# Approximate values from a learned model for materials that may not exist (not calculations)

Crystal  Symmetry  Method  Second-order elastic constant C44 [GPa]
Hf4AuGe4  C2/m  ML-r²SCAN  89.0
La2Ni4InAl3  P-4m2  ML-r²SCAN  27.9